At the ML-r2SCAN with HSE06 band edges level, the gallium nitride (0001)/ZrPd<sub>3</sub> interface (remark: this method failed a lab check) shows an n-type SBH of 1.22 eV.

According to ML-DFT (r2SCAN), a (2 0 1) slab of CoNb<sub>2</sub>Si<sub>2</sub> (P4/mbm) has a vacuum work function of 4.52 eV.

According to ML-r2SCAN+rVV10, the antifluorite-type sodium oxide (111)–nickel(001) interface (remark: this method failed a lab check) has an interfacial work of separation of 0.64 J m-2.

At the ML-DFT (r2SCAN) level, the (001) surface of ZrTiTe6 (Pmmn) shows a surface energy σ of 0.08 J m-2.

According to ML-r2SCAN+rVV10, a (1 0 2) slab of Li<sub>2</sub>BaGeS<sub>4</sub> (I-42m) has a surface energy σ of 0.64 J m-2.

According to ML-DFT (r2SCAN), CsAu(IO3)4 (C2) has a hole eff. mass of 10.9 m₀.

At the ML-r2SCAN+rVV10 with HSE06 band edges level, the rock salt-type lithium chloride (110)–Cu<sub>3</sub>Au(111) interface shows an n-type SBH of 4.08 eV.

According to ML-DFT (r2SCAN), ZrTaRu3C4 (R3m) has an elastic shear modulus of 143 GPa.

According to ML-r2SCAN+rVV10, amorphous Si50Fe50 at 2.685 g/cm³ (remark: a learned potential made the glass) has an energy of formation from the elements of 0.15 eV atom⁻¹.

According to ML-HSE06 + spin-orbit coupling, InAs0.625P0.375/GaAs0.4375P0.5625 on GaAs(001) (remark: this method failed a lab check) has an electron barrier from the first layer into the second layer of 0.68 eV.

At the ML-DFT (r2SCAN) level, a (1 0 0) slab of CuSc<sub>2</sub>O<sub>4</sub> (P-1) (from the bulk band edges) shows an ionization potential of 6.06 eV.

At the ML-r2SCAN+rVV10 with HSE06 band edges level, Pbcn MgNb2O6(010) on Pmn21 Te2SO7(010) shows a hole barrier from the film into the substrate of 1.44 eV.

According to ML-DFT (r2SCAN), the (110) surface of Zn2TiO4 (P4322) (from the bulk band edges) has an ionization potential of 6.39 eV.

According to ML-r2SCAN+rVV10, amorphous As<sub>42</sub>Al<sub>22</sub>S<sub>26</sub>Se<sub>10</sub> (remark: a learned potential made the glass) has an energy of formation from the elements of -0.52 eV atom⁻¹.

At the ML-r2SCAN+rVV10 with HSE06 band edges level, a calcium oxide (100)/hexagonal molybdenum disulfide (0001) heterostructure shows a hole barrier from the film into the substrate of 0.04 eV.

At the ML-DFT (r2SCAN) level, amorphous Ca<sub>0.42</sub>Si<sub>0.31</sub>Al<sub>0.27</sub>O<sub>0.863</sub>N<sub>0.388</sub> (remark: a learned potential made the glass) shows a total dielectric constant (electronic + ionic) of 10.7.

According to an ML model of the study of a defect (r2SCAN, against HSE06's band edges), Fe on Co's site in TiCoSb (F-43m) (remark: further charges may be stable) has a defect formation enthalpy at mid-gap E<sub>F</sub> under the growth conditions most favourable to the defect of 0.27 eV.

At the ML-r2SCAN+rVV10 level, Fm-3m Ir(110) on Fdd2 Y3Ge5(001) (remark: this method failed a lab check) shows an interfacial work of separation of 4.62 J m-2.

At the ML-r2SCAN+rVV10 level, amorphous 64.3Ta<sub>2</sub>O<sub>5</sub>-14.3Y<sub>2</sub>O<sub>3</sub>-21.4HfO<sub>2</sub> (mol%) (remark: a learned potential made the glass) shows a dens. of 7.61 g/cm3.

At the ML-DFT (r2SCAN) level, Mg<sub>2</sub>Ti<sub>12</sub>Al<sub>8</sub>Ni<sub>3</sub>Rh<sub>15</sub> (P4/mmm) shows an elastic shear modulus of 83 GPa.

According to ML-r2SCAN+rVV10 with HSE06 band edges, a titanium aluminide (101)/zinc telluride (110) Schottky contact, lattice match 2 (remark: this method failed a lab check) has an n-type SBH of 0.75 eV.

At the ML-RPBE level, a (0 1 0) slab of Sc<sub>3</sub>CuN (Cmcm) shows a DFT (RPBE) adsorption energy for O* of -3.05 eV.

At the ML-DFT (r2SCAN) level, Ga<sub>12</sub>Al<sub>3</sub>BP<sub>16</sub> (I-43m) shows an estimated band gap of 1.82 eV.

At the ML model of a dielectric-dependent hybrid + spin-orbit coupling level, bismuth scandate/lead titanate, strained to GdScO<sub>3</sub> (001) (remark: this method failed a lab check) shows an electron barrier from the first layer into the second layer of -0.92 eV.